Machine-learning estimates for materials that may not exist (not simulated directly).

According to ML-r2SCAN+rVV10, Te0.81Se0.14Al0.05 glass (remark: a learned potential made the glass) has a density of 5.45 g/cm^3.
At the ML-r2SCAN+rVV10 with HSE06 band edges level, the GeSb2Te4(0001)/YOF(0001) heterojunction, coincidence cell 3 shows a valence band lineup (film measured from the substrate) of 2.88 eV.